Machine-learning estimates (not calculations)

intermetallic Pt2NiPdGa2 (Pm, no. 6)
functional: ML-DFT-HSE06
estimated band gap: 0.00 eV

La3Ag3Sn3Bi6Pb2 (P-1, no. 2)
functional: ML-DFT-HSE06
estimated band gap: 0.00 eV

CaBe4SnO7 (calcium beryllium tin oxide) (P6_3mc, no. 186)
functional: ML-DFT-HSE06
estimated band gap: 6.18 eV

Na7BiMg2HgTeO12 (C2, no. 5)
functional: ML-DFT-HSE06
estimated band gap: 2.68 eV

H7Ir13Cl3O3 (P-31m)
functional: ML-DFT-HSE06
estimated band gap: 0.00 eV

YCoW2O8 (yttrium cobalt tungsten oxide) (P1, no. 1)
functional: ML-DFT-HSE06
estimated band gap: 1.54 eV

Hg(NO3)Cl (Pnma)
functional: ML-DFT-HSE06
estimated band gap: 4.17 eV

MgSn4As5 (magnesium tin arsenide) (P3m1, no. 156)
functional: ML-DFT-HSE06
estimated band gap: 0.00 eV